{"compound": "YSiNi6P5Ru2", "space_group": "Imm2", "system": "(112) surface", "method": "an ML model of the study of adsorption in HSE06+D4 (starting from r²SCAN's structures)", "adsorption energy of O by HSE06+D4 [eV]": -0.47}
{"compound": "CsGa3Se5", "space_group": "P2_1/c", "system": "(001) surface", "method": "ML-DFT (r2SCAN)", "adsorption energy of CO by r2SCAN [eV]": -0.20}
{"compound": "LaCo2Ge", "space_group": "P6_3/mmc", "system": "(10-15) surface", "method": "ML-RPBE", "adsorption energy of OH by RPBE [eV]": -1.50}
{"compound": "Zr3Nb2MoB4", "space_group": "Amm2", "system": "(011) surface", "method": "ML-DFT (r2SCAN)", "adsorption energy of CO by r2SCAN [eV]": -3.30}
{"compound": "CsMgCoCl6", "space_group": "Imma", "system": "(110) surface", "method": "an ML model of the study of adsorption in HSE06 (starting from r²SCAN's structures)", "adsorption energy of CO by HSE06 [eV]": -0.20}
{"compound": "SrCu2P4", "space_group": "Fddd", "system": "(010) surface", "method": "ML-DFT (r2SCAN)", "adsorption energy of C by r2SCAN [eV]": 3.52}
{"compound": "Zr2GeTe", "space_group": "R3m", "system": "(01-15) surface", "method": "ML-RPBE", "adsorption energy of H by RPBE [eV]": -0.71}
{"compound": "Ca3AuAl3", "space_group": "C2/m", "system": "(201) surface", "method": "ML-DFT (r2SCAN)", "adsorption energy of F by r2SCAN [eV]": -2.87}
{"compound": "SrMgAu2Al2", "space_group": "P-3m1", "system": "(01-12) surface", "method": "ML-DFT (r2SCAN)", "adsorption energy of S by r2SCAN [eV]": -2.32}
{"compound": "TiIrFe", "space_group": "F-43m", "system": "(311) surface", "method": "ML-BEEF-vdW, on RPBE's structures", "adsorption energy of H by BEEF-vdW [eV]": -0.61}
{"compound": "Sr6B5", "space_group": "C2/c", "system": "(001) surface", "method": "an ML model of the study of adsorption in HSE06 (starting from r²SCAN's structures)", "adsorption energy of OH by HSE06 [eV]": -2.28}
{"compound": "La4TiN5", "space_group": "F-43m", "system": "(111) surface", "method": "an ML model of the study of adsorption in HSE06 (starting from r²SCAN's structures)", "adsorption energy of O by HSE06 [eV]": -2.23}
{"compound": "SmNi2Si2", "space_group": "I4/mmm", "system": "(001) surface", "method": "an ML model of the study of adsorption in HSE06 (starting from r²SCAN's structures)", "adsorption energy of O by HSE06 [eV]": -1.91}
{"compound": "YMnCo2B2", "space_group": "P6/mmm", "system": "(10-10) surface", "method": "an ML model of the study of adsorption in HSE06 (starting from r²SCAN's structures)", "adsorption energy of O by HSE06 [eV]": -2.40}
{"compound": "Ba3La3Hf3Sc4As3Se15", "space_group": "Pnma", "system": "(100) surface", "method": "ML-DFT (r2SCAN)", "adsorption energy of H by r2SCAN [eV]": 0.10}
{"compound": "ErRu3Mn2", "space_group": "P6/mmm", "system": "(20-21) surface", "method": "ML-DFT (r2SCAN)", "adsorption energy of H2O by r2SCAN [eV]": -0.88}
{"compound": "RhCo2Si", "space_group": "Pmma", "system": "(001) surface", "method": "ML-RPBE", "adsorption energy of N by RPBE [eV]": 0.16}
{"compound": "Sc2Pt9Sb", "space_group": "P4/mmm", "system": "(001) surface", "method": "ML-DFT (r2SCAN)", "adsorption energy of O by r2SCAN [eV]": 1.13}
{"compound": "YZr3Ga6Rh12Br2", "space_group": "Fdd2", "system": "(013) surface", "method": "an ML model of the study of adsorption in HSE06+D4 (starting from r²SCAN's structures)", "adsorption energy of S by HSE06+D4 [eV]": -2.33}
{"compound": "Ba4DyO(BO3)3", "space_group": "P3", "system": "(11-20) surface", "method": "ML-DFT (r2SCAN)", "adsorption energy of HCOO by r2SCAN [eV]": -1.29}
{"compound": "CrTe3", "space_group": "P2_1/m", "system": "(001) surface", "method": "ML-RPBE", "adsorption energy of O by RPBE [eV]": 1.73}
{"compound": "Au3Pd2", "space_group": "Pbam", "system": "(120) surface", "method": "ML-RPBE", "adsorption energy of H by RPBE [eV]": -0.18}
{"compound": "Zr3TaC2Sb2", "space_group": "R-3m", "system": "(01-12) surface", "method": "ML-DFT (r2SCAN)", "adsorption energy of F by r2SCAN [eV]": -2.04}
{"compound": "Ta7WP16", "space_group": "I4/mmm", "system": "(101) surface", "method": "ML-RPBE", "adsorption energy of S by RPBE [eV]": -1.11}
{"compound": "Ag7Te5", "space_group": "Cmcm", "system": "(010) surface", "method": "ML-RPBE", "adsorption energy of S by RPBE [eV]": 0.65}
{"compound": "LaCo2As3", "space_group": "C2/c", "system": "(13-3) surface", "method": "ML-RPBE", "adsorption energy of H by RPBE [eV]": -0.09}
{"compound": "Ta6C3N", "space_group": "P321", "system": "(11-21) surface", "method": "an ML model of the study of adsorption in HSE06+D4 (starting from r²SCAN+rVV10's structures)", "adsorption energy of O by HSE06+D4 [eV]": -2.83}
{"compound": "Ca3Sn8H", "space_group": "R-3m", "system": "(11-26) surface", "method": "ML-RPBE", "adsorption energy of H by RPBE [eV]": 0.04}
{"compound": "SiSn2As3", "space_group": "Cc", "system": "(010) surface", "method": "ML-DFT (r2SCAN)", "adsorption energy of OOH by r2SCAN [eV]": 2.86}
{"compound": "CrPt5P", "space_group": "P4/mmm", "system": "(001) surface", "method": "an ML model of the study of adsorption in HSE06+D4 (starting from r²SCAN's structures)", "adsorption energy of H by HSE06+D4 [eV]": -0.69}
{"compound": "AlTi4Si3Se4", "space_group": "P-42m", "system": "(001) surface", "method": "an ML model of the study of adsorption in HSE06 (starting from r²SCAN's structures)", "adsorption energy of Cl by HSE06 [eV]": 0.56}
{"compound": "Cs2Au3Cu2", "space_group": "P2_1/c", "system": "(100) surface", "method": "an ML model of the study of adsorption in HSE06+D4 (starting from r²SCAN's structures)", "adsorption energy of OH by HSE06+D4 [eV]": -0.69}